# Learned estimates of DFT results for materials that may not exist

We ran ML-HSE06 with spin–orbit coupling on CdZnO (6.25% Cd)/GaAs, pseudomorphic on GaN(0001) (remark: this method failed a lab check) and found that its electron barrier from the first layer into the second is 0.3 eV.

When Ra₃Ta₂VN₄ [Pbcn, No. 60] is calculated with ML-DFT (r2SCAN), the predicted band gap is 0.0 eV.

We ran ML-DFT (r2SCAN) on La and Sn on each other's sites in LaMgSn6 [P4/mmm] (charge: 0) and found that its energy to exchange two nearby atoms is 0.9 eV.

We ran ML-DFT (r2SCAN) on NaLa(SO₄)₂ [P1̄, No. 2] and found that its static dielectric constant is 10.

We ran ML-hybrid DFT (HSE06) on La on Ba's site in BaSi7N10 [Pc] (remark: further charges may be stable) and found that its transition level above valence band (+1/0) is 4.1 eV.

When the (010) facet of Y₅ZrTaNb₅C₈ [Cmmm, No. 65] is calculated with ML-DFT (r2SCAN), the work function is 3.0 eV.

When AlB2-type YSi₂(101̄1) deposited on zircon-type GdVO₄(110) is calculated with ML-r2SCAN+rVV10 with HSE06 band edges (remark: this method failed a lab check; 4f levels left out), the electron barrier is 0.4 eV.

When a film of Hf(0001) on Li-terminated LiAlO₂(101) is calculated with ML-r2SCAN+rVV10 with HSE06 band edges, the electron barrier is 1.5 eV.